Learned estimates of DFT results for known or invented materials (not simulated directly)

compound; theory; remark; CBO (second layer relative to the first layer) [eV]
junction between PbSnO3 and SrHfxSn1−xO3 (x = 0.25), (001) orientation, at the in-plane lattice constant of SrTiO3; an ML model of a dielectric-dependent hybrid + SOC; this method failed a lab check; 1.30
BaTiO3/SrZr0.5Hf0.5O3 on Ba0.5Sr0.5Zr0.75Sn0.25O3(001); an ML model of a dielectric-dependent hybrid + SOC; this method failed a lab check; 2.22
junction between BiScO3 and Ba0.5Pb0.5Zr0.5Sn0.5O3, (001) orientation, at the in-plane lattice constant of PbZr0.5Hf0.5O3; an ML model of a dielectric-dependent hybrid + SOC; this method failed a lab check; 0.79
junction between KTaxNb1−xO3 (x = 0.75) and KSbO3, (001) orientation, at the in-plane lattice constant of SrTiO3; an ML model of a dielectric-dependent hybrid + SOC; this method failed a lab check; -2.31